Task: estimate the ML-r²SCAN+rVV10 with HSE06 band edges result for Pmn21 Cu2HgSiSe4(010) on F-43m AlP(111)A, fit 2.
Answer: VBO (Cu2HgSiSe4 − AlP) -0.02 eV

Task: estimate the ML-r²SCAN+rVV10 with HSE06 band edges result for an IrP3(110)/AlInAs2(100) [zincblende (110)] junction, coincidence cell 2.
Answer: VBO (IrP3 − AlInAs2) 1.23 eV

Task: estimate the ML-r²SCAN+rVV10 with HSE06 band edges result for an YPO4(110)/MoSe2(0001) junction.
Answer: VBO (YPO4 − MoSe2) -3.56 eV

Q: What does ML-r²SCAN+rVV10 with HSE06 band edges give for P-3m1 La2O2S(0001) on Cmc21 Rb2S3(110)?
A: The VBO (La2O2S − Rb2S3) is -0.91 eV.